CaHCl in bilayer form by ML-r2SCAN+rVV10 (remark: this method failed a lab check) => work of separation 0.363 J/m²
BiOI in bilayer form by ML-r2SCAN+rVV10 (remark: this method failed a lab check) => work of separation 0.270 J/m²
GaSiTe in bilayer form by ML-r2SCAN+rVV10 (remark: this method failed a lab check) => work of separation 0.255 J/m²
bilayer P2S3 (group 2) by ML-r2SCAN+rVV10 (remark: this method failed a lab check) => work of separation 0.231 J/m²
YOBr in bilayer form by ML-r2SCAN+rVV10 (remark: this method failed a lab check) => work of separation 0.242 J/m²
bilayer LiTa2S4 by ML-r2SCAN+rVV10 (remark: this method failed a lab check) => work of separation 0.395 J/m²
CdC4H2O4(H2O)2 in bilayer form by ML-r2SCAN+rVV10 (remark: this method failed a lab check) => work of separation 0.580 J/m²
SO2 in bilayer form by ML-r2SCAN+rVV10 (remark: this method failed a lab check) => work of separation 0.193 J/m²
VNi2Te3 in bilayer form by ML-r2SCAN+rVV10 (remark: this method failed a lab check) => work of separation 0.357 J/m²
bilayer MnAs2Se4 by ML-r2SCAN+rVV10 (remark: this method failed a lab check) => work of separation 0.307 J/m²
TaO(OH)2 in bilayer form by ML-r2SCAN+rVV10 (remark: this method failed a lab check) => work of separation 0.818 J/m²
bilayer Mg2Ga2Se5 by ML-r2SCAN+rVV10 (remark: this method failed a lab check) => work of separation 0.250 J/m²